Note: every value here is a machine-learned estimate of the named method's result; none was calculated or measured. Some random noise has been added.

We consider the Er5Si3/SiGe (001) interface with an extra Ni atom between lattice sites (remark: an idealized interface), for which the ML-r²SCAN solute segregation energy (energy with the dopant at its preferred interface site less that with it in the semiconductor) is about -2.3 eV.
For reference, the ML-r2SCAN+rVV10 relaxed work of adhesion for the Pb (111)/NaCl (110) (rock salt type) interface with O at 2.7 atoms per nm² (remark: this method failed a lab check: a work of adhesion's change between two substrates) is 0.5 J/m2.
Turning to a substitutional Zn atom where a-ZrO1.71N0.19 meets SiGe3 (001) (remark: an idealized interface; a learned potential made the glass), the ML-r²SCAN best-site segregation energy amounts to about -1.01 eV.
For the La (111)/TaB (111) (CrB type) stack with a sheet density of 9.8e14 F atoms per cm² between the layers (remark: this method has passed no lab check, and failed one on pairs that react), the relaxed work of separation (cost per unit area of detaching the film, with the impurity on the more favourable face) expected from ML-r2SCAN+rVV10 is about 2.10 J/m2.
The total binding energy that ML-HSE assigns to a vacant site bordered by two Be and one Zn in substitutional positions in diamond-cubic Ge (Fd-3m) (remark: all defects neutral) is about 2.17 eV.
For the Rh (111)/LaPO4 (010) (monazite type) boundary decorated with S at an areal density of 8.1 nm^-2 (remark: not checked against measurements), ML-r²SCAN gives the work of separation (relaxed separated slabs minus the joined interface, per unit area, with the impurity on its preferred side) as 0.0 J/m2.
The ML-HSE value of the binding energy (positive if they attract) (between neutral defects) for the zinc–boron complex (Zn_i–B_i) in diamond-cubic germanium (Fd-3m, No. 227) is 1.9 eV.
With the ML-HSE functional, the binding energy Eb for neutral pair from neutral constituents (positive = bound) for the Ta-Be pair (Ta_Si–Be_Si) in zinc blende Si0.5Ge0.5 (F-43m, alloy with ordered site occupancy) works out to 1.3 eV.
Using ML-HSE, we find that the E_bind (neutral defects, energy released on pairing) for La on Ge's site next to W on Ge's site in diamond-cubic Ge (Fd-3m) is 2.1 eV.
Our ML-HSE estimate of the binding energy for substitutional Sn on the Te site immediately neighbouring the Se_Mo substitutional defect in 1L MoTe2 (remark: all defects neutral) is about 0.9 eV.
Entry for a single Be atom replacing Si at the boundary between SiGe (001) and a film of Y3Si5 (AlB2 type with ordered vacancies) (remark: an idealized interface): ML-r²SCAN segregation energy (best interface site versus semiconductor bulk, negative values favour pile-up) = about -1.8 eV.
What does ML-HSE give for the E_bind (positive means attraction) for neutral pair from neutral constituents of Cr on Si's site next to Ta on Si's site in diamond cubic Si (Fd-3m)? about 2.7 eV.
Note that the ML-HSE binding energy (positive if they attract) (between neutral defects) for C incorporated on the S sublattice complexed with Co in an interstitial position in 2H-WS₂ (P6₃/mmc) is 2.1 eV.
